Properties predicted by machine learning:

Zr$_2$HfMn (space group P6$_3$/mmc, hexagonal), (20-23) face | ML-r2SCAN | surface energy per unit area: 1.80 J m-2